Properties predicted by machine learning for possibly hypothetical materials:

crystal  space group  functional  remark  result
Hf₃Rh₅/SiGe (110)  -  ML-r2SCAN with HSE06 band edges  this method failed a lab check  p-type barrier height 0.33 eV
NiScTi₃  Pm3̄m, no. 221  ML-r2SCAN  -  light transmittance τ_v of a 10 nm layer 22.4 %